About these data: all values are estimated by a machine-learned model of the named method and are neither calculated nor measured. Some random noise has been added.

Within the ML-r²SCAN+rVV10 approximation, the relaxed film-substrate work of separation for TiN (001) on ThO2 (111) (fluorite structure) with a sheet density of 1.1e15 Cl atoms per cm² where the two meet (remark: this method failed a lab check: a work of adhesion's change between two substrates) takes the value about 0.6 J m-2.
At the ML-DFT-r2SCAN level, the relaxed interfacial work of separation for W (110)/MgO (001) (rock salt structure) with O at 3/4 monolayer coverage between film and substrate (remark: not checked against measurements) is 0.23 J m-2.
The relaxed interfacial work of separation obtained with ML-DFT-r2SCAN for Mg (0001) on ZrC (001) (rock salt structure) with Ti at an areal density of 5.8 nm^-2 between them (remark: not checked against measurements) is 2.0 J m-2.
Estimated work of adhesion (energy per area to part the interface into relaxed surfaces, leaving the impurity where the energy is lower) for Ni (001)/ZrO2 (101) (tetragonal zirconia structure) with O at an areal density of 8.8 nm^-2 between film and substrate (remark: this method failed a lab check: a work of adhesion's change between two substrates) (ML-r²SCAN+rVV10): 1.0 J m-2.
According to ML-r²SCAN+rVV10, the separation energy per unit area (after relaxation, impurity kept on the side that minimizes the energy) for a layer of CoAl (110) on a substrate of Mo-terminated Mo3Si (001) (A15 structure) with 7.7 atoms of S per square nanometre sandwiched between them (remark: this method has passed no lab check, and failed one on pairs that react) equals 1.9 J m-2.
Next is Fe (110) deposited over an amount of N equivalent to 0.60 ML on TiN (001) (rock salt structure) (remark: not checked against measurements), where ML-DFT-r2SCAN puts the work of separation at 1.3 J m-2.
We consider Tl (0001) deposited over 0.36 ML of C on W2C (111) (ζ-Fe2N structure) (remark: not checked against measurements), for which the ML-DFT-r2SCAN work of separation is 0.99 J m-2.
For ZrC (001) (rock salt structure) coated with Cu (111), with 0.42 ML of Cl at the boundary (remark: this method has passed no lab check, and failed one on pairs that react), the relaxed work of separation (cost per unit area of detaching the film, with the impurity on the more favourable face) expected from ML-r²SCAN+rVV10 is 0.79 J m-2.
Here the interfacial work of separation for Au (001) bonded to SnO2 (100) (rutile structure) with Cr at a dose of 2.2e14 cm^-2 in between (remark: this method failed a lab check: a work of adhesion's change between two substrates) is given by ML-r²SCAN+rVV10 as about 1.1 J m-2.
For reference, the ML-r²SCAN+rVV10 separation energy per unit area (after relaxation, impurity kept on the side that minimizes the energy) for Au (001)/HfO2 (111) (baddeleyite structure) with 3.1 atoms/nm² of S between film and substrate (remark: this method failed a lab check: a work of adhesion's change between two substrates) is 0.6 J m-2.
The ML-DFT-r2SCAN functional places the relaxed separation work (lower of the values for leaving the impurity on the film or on the substrate) for Pt (111) on Al2SiO5 (101) (andalusite structure) with Zr at a coverage of 3/4 ML where the two meet (remark: not checked against measurements) at 0.23 J m-2.
Entry for the Al3Sc (111)/VSi-terminated V3Si (001) (A15 structure) stack with Cl at 0.15 monolayer coverage between the layers (remark: this method has passed no lab check, and failed one on pairs that react): ML-r²SCAN+rVV10 relaxed work of separation (cost per unit area of detaching the film, with the impurity on the more favourable face) = 1.59 J m-2.
